Surrogate-model predictions

1. cubic InP (F-43m), nearest-neighbour pair of a single Ga atom replacing P and the Ni interstitial: ML-estimated HSE06 (remark: shallow levels aren't counted) location of ε(+2/+1) above the valence band edge 0.23 eV
2. β-Ga2O3 (C2/m), Mo on Ga's site next to S on O's site: estimated HSE06 energy released by the reaction Mo_Ga(0) + S_O(0) → Mo_Ga–S_O(0) 0.06 eV
3. HfZrO4 (Pc), nearest-neighbour pair of a single W atom replacing Zr and a single Be atom replacing Hf, an ordered alloy: ML-HSE06 (remark: shallow levels aren't counted) transition level above valence band (-2/-3) 5.05 eV
4. 4H-SiC (P63mc), Ge_Si substitution paired with a H_i interstitial: ML-estimated HSE06 (remark: shallow levels aren't counted) E(+1/-1) − E_VBM 1.85 eV
5. silicon, Ag_Si-Se_Si pair: estimated HSE06 binding energy associated with Ag_Si(0) + Se_Si(+2) → Ag_Si–Se_Si(+2) 1.24 eV
6. wurtzite GaN (P63mc), complex of substitutional beryllium on the gallium sublattice and nitrogen on the gallium site: ML-HSE06 (remark: shallow levels aren't counted) charge transition level (-1/-2) below the conduction band minimum 0.08 eV
7. SiGe, ordered as zinc blende (the real alloy is random), one Ni atom in an interstitial position and the Sb-on-Si substitution on neighbouring sites: ML-estimated HSE06 binding energy (positive if they attract) (Fermi level at mid-gap) 0 eV
8. monoclinic HfO2, 1NN complex of substitutional Si on the Hf site with a single Na interstitial: ML-predicted HSE06 (remark: shallow levels aren't counted) E(0/-1) − E_VBM 4.71 eV
9. rutile GeO2 (P42/mnm), complex of substitutional Ni on the Ge sublattice and Zr in place of one Ge atom: ML-estimated HSE06 pair binding energy at total charge +1 0.17 eV
10. Al2O3 (R-3c), Lu on Al moving with a neighbouring V_Al [-3], corundum: surrogate HSE06 diffusion barrier 2.52 eV
11. 2H-WS2 (P63/mmc), Mo on W's site next to Te on S's site: surrogate HSE06 complex binding energy with E_F at mid-gap -0.11 eV
12. hexagonal La2O3, vacancy-assisted Te on O sites (with V_O) carrying total charge +2: ML-r2SCAN activation energy for migration 2.27 eV
13. monoclinic ZrO2 (P21/c), Mo-on-Zr substitution in the first coordination shell of Mg substituting for Zr: ML-estimated HSE06 (remark: shallow levels aren't counted) location of ε(0/-1) above the valence band edge 3.18 eV
14. wurtzite AlN, Pt(i)^+2: ML-predicted r2SCAN migration barrier 1.68 eV
15. InGaAs2 (P-4m2), Hf interstitial in the +1 charge state, ordered zinc-blende: surrogate r2SCAN hopping barrier for long-range diffusion 1.23 eV
16. rock-salt MgO, interstitial Cr next to interstitial Ni: estimated HSE06 pair binding energy for a Fermi level at mid-gap 0.01 eV
17. diamond, complex of Te at a C site and an extra, interstitial Be atom: surrogate HSE06 (remark: shallow levels aren't counted) (+3/+2) level measured from the valence band maximum 0.68 eV
18. zinc-blende CdTe, substitutional Ga on the Te sublattice paired with a C interstitial: ML-estimated HSE06 fixed-charge binding energy for Ga_Te(-1) + C_i(0) → Ga_Te–C_i(-1) 0.73 eV
19. cubic BN, complex of sulfur substituting for nitrogen and scandium at a boron site: ML-estimated HSE06 (remark: shallow levels aren't counted) ε(0/-1) − E_V 5.68 eV
20. tetragonal SrTiO3 (I4/mcm), Cd on Sr's site next to O on Ti's site: ML-predicted HSE06 fixed-charge binding energy (q = +1) 0.14 eV
21. C-type Y2O3, H_i defect and the H_i defect side by side: estimated HSE06 binding energy (positive if they attract) (H_i(-1) + H_i(+1) → H_i–H_i(0)) 0.89 eV
22. Si2N2O (Cmc21), complex of a vacancy on the O sublattice and Mg occupying one Si site at nearest-neighbour separation: estimated HSE06 binding energy (positive if they attract) (Mg_Si(-1) + v_O(+2) → Mg_Si–v_O(+1)) 3.1 eV
23. ZnTe (F-43m), Ca_Zn-Cl_Te complex: ML-estimated HSE06 pair binding energy for a Fermi level at the valence band's top 0.52 eV
24. zircon, ZrSiO4, single Sn atom replacing Si and Zn substituting for Si side by side: ML-estimated HSE06 association energy for Sn_Si(0) + Zn_Si(0) → Sn_Si–Zn_Si(0) 0.24 eV
25. C-type Sc2O3, Mg_Sc-Nb_Sc pair: estimated HSE06 binding energy of the pair in charge state 0 0.35 eV
26. GaAs (F-43m), vacancy-mediated oxygen diffusion, zinc-blende, on As's site, paired with a vacancy of As, charge 0: ML-estimated r2SCAN diffusion barrier 2.63 eV
27. GaP, mobile interstitial Be carrying total charge +2, zinc-blende: surrogate r2SCAN migration barrier 0.88 eV
28. alpha-quartz SiO2 (P3221), S_O substitution next to substitutional Sc on the Si sublattice: ML-estimated HSE06 (remark: shallow levels aren't counted) ε(0/-1) above the valence band maximum 3.24 eV
29. c-BAs, fluorine interstitial beside a missing arsenic atom: surrogate HSE06 binding energy with pair and constituents neutral 3.76 eV
30. hafnon, HfSiO4, nearest-neighbor pair of a Ti atom occupying a Si site and Cd substituting for Hf: surrogate HSE06 equilibrium binding energy at the valence band's top 0.25 eV
31. InGaZnO4 (P2/m), O_i interstitial beside Al substituting for In, an ordered alloy: ML-predicted HSE06 (remark: shallow levels aren't counted) transition level above valence band (+2/+1) 0.25 eV
32. CaF2, I_F-V_F pair in the -1 charge state, fluorite-type: estimated r2SCAN diffusion barrier 2.82 eV